formula & symmetry & method & result \\
\hline
InAsSe₃S & P1 & ML-r2SCAN+rVV10 & vibrational contribution to the free energy at 600 K -185 meV per atom \\
TiPd6Si2 & C2/m & ML-r2SCAN meta-GGA & reflectance at a wavelength of 650 nm 57.5 % \\
CAsN₃ & I2₁2₁2₁ & ML-HSE06 hybrid DFT & estimated minimum direct band gap 4.12 eV \\
ScCuZn₁₇ & R3m & ML-r2SCAN meta-GGA & ε′(633 nm) -4.0 \\